Calculated results with some random noise added

Compound, System, Method, Binding energy of the complex formed via Ba_Hf(-2) + La_Hf(-1) → Ba_Hf–La_Hf(-3) [eV]
monoclinic HfO2, complex of a Ba atom occupying a Hf site and substitutional La on the Hf sublattice, approximate HSE06, 0.28